Calculated results with some random noise added

1. ferroelectric orthorhombic HfO2, nearest-neighbor pair of a hydrogen atom at an interstitial site and a La_Hf substitution: approximate HSE06 binding energy (positive if they attract) (La_Hf(0) + H_i(+1) → La_Hf–H_i(+1)) 0.05 eV
2. alpha-Al2O3 in R-3c, Cl_O-La_Al pair: approximate HSE06 (remark: Cl_O–La_Al(-1) has rearranged away from the named sites; the host may rearrange around Cl_O–La_Al(-1); the host may rearrange around Cl_O(-1)) binding energy (attraction positive) for Cl_O(-1) + La_Al(0) → Cl_O–La_Al(-1) 0.66 eV
3. rock-salt MgO, Sc substituting for Mg and the Ti_Mg substitutional defect side by side: approximate HSE06 binding energy (positive if they attract) (Sc_Mg(+1) + Ti_Mg(0) → Sc_Mg–Ti_Mg(+1)) 0.37 eV
4. HfZrO4 in Pc, N on the O sublattice adjacent to the Mg_Hf substitutional defect, an ordered alloy: approximate HSE06 binding energy for Mg_Hf(-2) + N_O(-1) → Mg_Hf–N_O(-3) -0.83 eV
5. β-Ga2O3, Ge_Ga-Zn_Ga complex: approximate HSE06 binding energy associated with Ge_Ga(+1) + Zn_Ga(0) → Ge_Ga–Zn_Ga(+1) 0.18 eV
6. 2H-MoS2 in P63/mmc, O on S's site next to interstitial H: approximate HSE06 energy released by the reaction O_S(0) + H_i(0) → O_S–H_i(0) 1.07 eV
7. low quartz (SiO2), one F atom in place of a host O atom paired with Hf on the Si sublattice at nearest-neighbour distance: approximate HSE06 reaction energy gain for F_O(+1) + Hf_Si(0) → F_O–Hf_Si(+1) 1.6 eV
8. zinc-blende InP, O on P's site next to S on P's site: approximate HSE06 (remark: the host may rearrange around O_P–S_P(0)) binding energy associated with O_P(0) + S_P(+1) + e⁻ → O_P–S_P(0) 0.36 eV
9. diamond-cubic Ge in Fd-3m, Bi at a site normally held by Ge next to the O interstitial: approximate HSE06 binding energy (positive if they attract) (Bi_Ge(+1) + O_i(0) → Bi_Ge–O_i(+1)) 0.01 eV
10. 2H-WSe2, Re_W-V_Se pair: approximate HSE06 (remark: the donor level of Re_W is probably too deep) binding energy at E_F = the valence band's top 0.15 eV
11. C in Fd-3m, Ge on C's site next to interstitial C: approximate HSE06 binding energy (positive if they attract) (Ge_C(0) + C_i(+1) → Ge_C–C_i(+1)) 1.4 eV
12. InGaZnO4 in P2/m, interstitial F atom as a nearest neighbour of Mg substituting for Zn, an ordered alloy: approximate HSE06 (remark: Mg_Zn–F_i(+1) can rearrange into a lower defect; Mg_Zn–F_i can rearrange into a lower defect; the host may rearrange around Mg_Zn–F_i(+1); F_i(+1) can rearrange into a lower defect; F_i can rearrange into a lower defect) energy lowering upon pairing, Mg_Zn(0) + F_i(+1) → Mg_Zn–F_i(+1) 0.39 eV
13. wurtzite GaN in P63mc, nearest-neighbour configuration of a single Sc atom replacing Ga and substitutional F on the N site: approximate HSE06 pair binding energy for a Fermi level at mid-gap 0.24 eV
14. cubic Sc2O3 in Ia-3, complex of an empty Sc lattice site and the N_O substitutional defect at nearest-neighbour separation: approximate HSE06 fixed-charge binding energy for N_O(+1) + v_Sc(0) → N_O–v_Sc(+1) 4.94 eV
15. zinc-blende GaAs, complex of Sn at a Ga site and an extra, interstitial H atom: approximate HSE06 energy gain upon Sn_Ga(+1) + H_i(+1) → Sn_Ga–H_i(+2) -0.11 eV
16. tetragonal SrTiO3, complex of substitutional Mg on the Ti sublattice and a Na atom occupying a Sr site: approximate HSE06 (remark: sensitive to the host's soft mode; the perfect host can distort, which the reference lacks; the host may rearrange around Mg_Ti–Na_Sr(0); the host may rearrange around Mg_Ti(0)) energy released by the reaction Mg_Ti(0) + Na_Sr(-1) + h⁺ → Mg_Ti–Na_Sr(0) 0.46 eV
17. cubic Y2O3, F on O's site next to Hf on Y's site: approximate HSE06 binding energy (positive if they attract) (F_O(-1) + Hf_Y(+1) → F_O–Hf_Y(0)) 0.07 eV
18. β-Si3N4, nearest-neighbor pair of an O atom occupying a N site and C replacing a Si atom: approximate HSE06 (remark: the host may rearrange around O_N(0)) neutral complex dissociation energy 2.67 eV
19. 4H-SiC, As on the Si site paired with substitutional F on the C sublattice: approximate HSE06 binding energy (attraction positive) for As_Si(+1) + F_C(0) → As_Si–F_C(+1) 2.25 eV
20. baddeleyite (ZrO2), Hf on Zr's site next to Sc on Zr's site: approximate HSE06 stabilization energy of the pair in Hf_Zr(0) + Sc_Zr(0) → Hf_Zr–Sc_Zr(0) -0.33 eV
21. hexagonal BN, single B atom replacing N next to a single Al atom replacing B: approximate HSE06 (remark: Al_B–B_N(+3) may not be converged; B_N(+1) may not be converged) energy lowering upon pairing, Al_B(0) + B_N(+1) + 2 h⁺ → Al_B–B_N(+3) 2.97 eV
22. diamond cubic Si in Fd-3m, Zn at a Si site beside Te substituting for Si: approximate HSE06 complex binding energy for total charge +1 1.83 eV
23. tetragonal GeO2, Ga on Ge's site next to N on O's site: approximate HSE06 binding energy (positive if they attract) (Ga_Ge(-1) + N_O(-1) → Ga_Ge–N_O(-2)) -0.81 eV
24. hexagonal La2O3 in P-3m1, N_O-V_O pair: approximate HSE06 (remark: a level of v_O(-1) may be missing; a level of N_O–v_O may be missing) binding energy (positive if they attract) (N_O(-1) + v_O(-1) → N_O–v_O(-2)) 0.16 eV